# Surrogate-model predictions

ML-r2SCAN run on La3Al3Zn10Cu12 [R-3] finished: mean interband ε2 from 800 to 2500 nm = 54.8
ML-r2SCAN run on Ag3YCu2 [Pmc21] finished: mean interband ε2 from 800 to 2500 nm = 47.5